Output of a DFT surrogate

At the ML-DFT-r2SCAN level, the F_Ga + Ga_F antisite pair in MgGaAgAuF6 [Imm2, #44] (charge: 0) shows a defect formation energy E_form of a closely spaced antisite pair of 5.42 eV.
At the ML-DFT-r2SCAN level, the Zr_Au + Au_Zr antisite pair in Zr16In3Pt4Au [P4/mcc, #124] (charge: 0) shows a defect formation energy E_form of a closely spaced antisite pair of 1.11 eV.
At the ML-DFT-r2SCAN level, Na and Ge on each other's sites in Na6GeO4(SO4) [I41/amd] (charge: 0) shows a defect formation energy E_form of a closely spaced antisite pair of 4.42 eV.
According to ML-DFT-r2SCAN, the Cu–V antisite pair in VCu3 [I4/mmm, #139] (charge: 0) has a defect formation energy E_form of a closely spaced antisite pair of 0.67 eV.
According to ML-r²SCAN+rVV10, Cd and Bi on each other's sites in CdBi2O4 [C2/m] (charge: 0) has a defect formation energy E_form of a closely spaced antisite pair of 1.13 eV.
According to ML-DFT-r2SCAN, the Ir_Co + Co_Ir antisite pair in Co3Ir [Pm-3m, #221] (charge: 0) has a defect formation energy E_form of a closely spaced antisite pair of 0.20 eV.
According to ML-DFT-r2SCAN, the Ga_Ru + Ru_Ga antisite pair in Ga3Ru3O11 [Pn-3, #201] (charge: 0) has a defect formation energy E_form of a closely spaced antisite pair of 0.87 eV.
According to ML-DFT-r2SCAN, the Ta_Y + Y_Ta antisite pair in Y7TaN8 [Fm-3m, #225] (charge: 0) has a defect formation energy E_form of a closely spaced antisite pair of 0.85 eV.
According to ML-DFT-r2SCAN, the O_Hf + Hf_O antisite pair in NaCl-type hafnium monoxide (charge: 0) has a defect formation energy E_form of a closely spaced antisite pair of 5.09 eV.
According to ML-DFT-r2SCAN, the Be_Cd + Cd_Be antisite pair in CdBe3Se4 [P-43m, #215] (charge: 0) has a defect formation energy E_form of a closely spaced antisite pair of -0.27 eV.
At the ML-r²SCAN+U level, the Mg_Ni + Ni_Mg antisite pair in MgNi2F6 [P-31m, #162] (charge: 0) shows a defect formation energy E_form of a closely spaced antisite pair of 0.15 eV.
At the ML-DFT-r2SCAN level, the Fe_Ir + Ir_Fe antisite pair in FeIr3 [Pm-3m, #221] (charge: 0) shows a defect formation energy E_form of a closely spaced antisite pair of 0.15 eV.